At the ML-r2SCAN+rVV10 level, Ni1 Pt2 Te2 (C2/c, no. 15) shows a bulk modulus of 118 GPa. At the ML-r2SCAN+rVV10 with HSE06 band edges level, Au (111)/M′-fergusonite-type YTaO$_{4}$ (010) shows an electron barrier of 1.93 eV.